Surrogate-model predictions

* cubic CoGa(110) on a hexagonal ScB2(10-11) substrate: ML-r2SCAN+rVV10 interfacial work of separation 3 J m⁻²